Surrogate-model predictions

Within ML-HSE06 hybrid DFT, a nearest-neighbor Sn_Al–Ti_Al pair in theta-alumina (remark: shallow levels aren't counted) is found to have a transition level below conduction band (+1/0) of 1.63 eV.
Within ML-estimated HSE06 hybrid DFT, a nearest-neighbor C_Ge–Sb_Ge pair in diamond-cubic germanium is found to have a binding energy (positive if they attract) (between neutral defects) of 0.06 eV.
P on Si's site next to interstitial K in zinc-blende SiGe (F-43m) (an ordered alloy) was studied in ML-predicted HSE06 hybrid DFT (remark: shallow levels aren't counted), where its transition level above valence band (+2/0) equals 0.84 eV.
N on O's site next to Re on Zr's site in monoclinic ZrO2 (P21/c) was studied in surrogate HSE06 hybrid DFT (remark: shallow levels aren't counted), where its transition level above valence band (+8/+7) equals 0.46 eV.
Migration of the Pd interstitial in wurtzite zinc oxide (+2 charge state) was studied in ML-estimated r2SCAN meta-GGA, where its migration barrier equals 1.03 eV.
Within surrogate HSE06 hybrid DFT, a nearest-neighbor Be_Zr–C_i pair in zircon-type ZrSiO4 is found to have a binding energy (positive if they attract) (Fermi level at the valence band's top) of 2.09 eV.
A nearest-neighbor N_C–Zr_C pair in 4H-silicon carbide (P6_3mc) was studied in ML-HSE06 hybrid DFT, where its binding energy (positive if they attract) (between neutral defects) equals 0.48 eV.
A nearest-neighbor Mo_Al–P_Al pair in 2H-aluminum nitride was studied in estimated HSE06 hybrid DFT (remark: shallow levels aren't counted), where its transition level above valence band (+3/+2) equals 2.25 eV.
A nearest-neighbor Cr_i–Mn_i pair in silicon-I was studied in surrogate HSE06 hybrid DFT (remark: shallow levels aren't counted), where its transition level above valence band (+2/+1) equals 0.37 eV.
Within surrogate HSE06 hybrid DFT, a nearest-neighbor Be_Hf–N_O pair in baddeleyite-type hafnium oxide is found to have a binding energy (positive if they attract) (Fermi level at the conduction band's bottom) of -0.58 eV.
A nearest-neighbor Se_As–Si_Ga pair in CuAu-type In0.5Ga0.5As (atomically ordered alloy) was studied in ML-predicted HSE06 hybrid DFT, where its binding energy (positive if they attract) (Fermi level at mid-gap) equals -0.56 eV.
A nearest-neighbor Al_Hf–Zn_Zr pair in ordered Hf0.5Zr0.5O2 (Pc) (atomically ordered alloy) was studied in ML-HSE06 hybrid DFT (remark: shallow levels aren't counted), where its transition level above valence band (0/-1) equals 1 eV.
Within estimated HSE06 hybrid DFT, a nearest-neighbor Cr_C–N_C pair in carbon (Fd-3m) (remark: shallow levels aren't counted) is found to have a transition level below conduction band (+1/0) of 2.16 eV.
Within estimated HSE06 hybrid DFT, a nearest-neighbor As_Mo–Sc_Mo pair in 2H-molybdenum disulfide (remark: shallow levels aren't counted) is found to have a transition level above valence band (0/-1) of 0.14 eV.
Migration of the Zr interstitial in zinc blende ZnS (neutral) was studied in ML-r2SCAN meta-GGA, where its migration barrier equals 1.16 eV.
A nearest-neighbor K_Ga–Mn_i pair in zinc blende gallium antimonide was studied in estimated HSE06 hybrid DFT, where its binding energy (positive if they attract) (Fermi level at the conduction band's bottom) equals 0.47 eV.
Within ML-r2SCAN meta-GGA, Ir-vacancy-assisted migration of Ir-site Pd in fcc iridium is found to have a migration barrier of 2.48 eV.
A nearest-neighbor Hf_Si–Y_Si pair in quartz (silica) (P3_221) was studied in ML-predicted HSE06 hybrid DFT (remark: shallow levels aren't counted), where its transition level below conduction band (+1/0) equals 6.6 eV.
A nearest-neighbor Ca_Si–V_N pair in sinoite (disilicon dinitride oxide) was studied in ML-estimated HSE06 hybrid DFT, where its binding energy (positive if they attract) (between neutral defects) equals 4.77 eV.
Within estimated HSE06 hybrid DFT, Na on Cu's site next to interstitial Cr in Cu2O (Pn-3m) (remark: shallow levels aren't counted) is found to have a transition level above valence band (+2/+1) of 0.74 eV.
Within ML-predicted HSE06 hybrid DFT, a nearest-neighbor C_i–N_i pair in cubic indium oxide is found to have a binding energy (positive if they attract) (between neutral defects) of 2.79 eV.
A nearest-neighbor F_N–Y_Ga pair in wurtzite gallium nitride (P6_3mc) was studied in ML-predicted HSE06 hybrid DFT, where its binding energy (positive if they attract) (F_N(+2) + Y_Ga(0) → F_N–Y_Ga(+2)) equals 0.51 eV.
Within ML-HSE06 hybrid DFT, a nearest-neighbor Be_Hf–Cl_O pair in zircon-type hafnium silicate (remark: shallow levels aren't counted) is found to have a transition level above valence band (+2/+1) of 0.27 eV.
Within ML-HSE06 hybrid DFT, a nearest-neighbor Be_Y–In_Y pair in bixbyite yttrium oxide is found to have a binding energy (positive if they attract) (Be_Y(0) + In_Y(0) → Be_Y–In_Y(0)) of 0.33 eV.